These calculated values have been blurred a little, so none is exact.

We report the approximate r²SCAN+rVV10 with HSE06 band edges CBM of LaRhO3 relative to Si3N4 for LaRhO3(100)/trigonal Si3N4(10-10) as -4.44 eV.
For CaTe(100)/B2O3(01-11), the CBM of CaTe relative to B2O3 expected from approximate r²SCAN+rVV10 with HSE06 band edges is about -1.57 eV.
Approximate r²SCAN+rVV10 with HSE06 band edges CBM of Ag3AsS3 relative to KErS2 for Ag3AsS3(11-20)/KErS2(0001) (remark: 4f levels left out): about -1.90 eV.
For Fm-3m Ar(100) on I4/mmm Ca2ZnN2(001), the CBM of Ar relative to Ca2ZnN2 at the approximate r²SCAN+rVV10 with HSE06 band edges level of theory is about 0.3 eV.
With approximate r²SCAN+rVV10 with HSE06 band edges, the CBM of MgS relative to Ge for MgS(100)/Ge(100) is 0.55 eV.
Evaluating the CBM of InSb relative to PbS for InSb(100)/PbS(100) with approximate r²SCAN+rVV10 with HSE06 band edges gives 0.27 eV.
Question: For SnTe(110)/Cu3TaSe4(110), what is the CBM of SnTe relative to Cu3TaSe4 in approximate r²SCAN+rVV10 with HSE06 band edges? Answer: -0.8 eV.
